All values below are estimates from a machine-learned model of what the named method would give, not calculations or measurements. Some random noise has been added.

The segregation energy (minimum dopant energy over interface sites minus its energy within the semiconductor) that surrogate DFT-r2SCAN assigns to one Ru atom in an interstitial position at the interface of YRh (relaxed from COD 2310893) on Si(111) (remark: an idealized interface) is -2.6 eV.
Using surrogate DFT-HSE06, we find that the overall binding energy for a vacant site bordered by one Sn and two Se in substitutional positions in Si (remark: all defects neutral) is 6.40 eV.
Within surrogate DFT-HSE06, the binding energy (positive if they attract) (between neutral defects) for an interstitial sodium atom next to tin on the zirconium site in monoclinic ZrO<sub>2</sub> comes to about 1.02 eV.
At the surrogate r2SCAN+rVV10 level, the relaxed separation work (lower of the values for leaving the impurity on the film or on the substrate) for Mg(0001) on Mo2C(111) (ζ-Fe2N structure) with Mg at a dose of 7.1e14 cm^-2 between them (remark: this method has passed no lab check, and failed one on pairs that react) is about 2.1 J/m^2.
Method: surrogate DFT-HSE06; property: incremental binding energy (separate cluster and interstitial minus the combined complex, all neutral); structure: O at an interstitial site bound to the vacancy-centred S2V cluster in α-Ge; value: about 2.05 eV.
Note that the surrogate DFT-r2SCAN best-site segregation energy (interface minus semiconductor interior) for an interstitial O atom at the interface between Pd (fcc) and Si(110) (remark: an idealized interface) is 0.1 eV.
For the complex formed when an extra Pt atom between lattice sites joins the vacancy-centred Se4V cluster in diamond cubic Si (Fd-3m), the surrogate DFT-HSE06 incremental binding energy (separate cluster and interstitial minus the combined complex, all neutral) is 1.0 eV.
For a Ga monovacancy paired with a B-for-Ga substitution in zinc-blende gallium phosphide, the complex binding energy for neutral pair from neutral constituents (> 0 is attractive) expected from surrogate DFT-HSE06 is about 0.3 eV.
Modelling AgMg(110) on Mg-terminated MgB2(0001) (aluminium diboride structure) with 1.0e15 atoms/cm² of Si between them (remark: this method has passed no lab check, and failed one on pairs that react) with surrogate r2SCAN+rVV10, one finds that the relaxed work of separation (impurity left on the energetically preferred surface) is 1.7 J/m^2.
Question: For Rh(111) bonded to Li2CO3(001) (zabuyelite structure) with 0.85 ML of N in between (remark: not checked against measurements), what is the relaxed separation work (lower of the values for leaving the impurity on the film or on the substrate) in surrogate DFT-r2SCAN? Answer: 0.05 J/m^2.
The surrogate r2SCAN+rVV10 value of the film-substrate work of separation (including relaxation, with the impurity remaining on the surface where it is more stable) for Bi(0001) in contact with AlN(10-10) (wurtzite structure) across an interface containing N at a coverage of 1/2 ML (remark: this method failed its lab check) is 0.9 J/m^2.
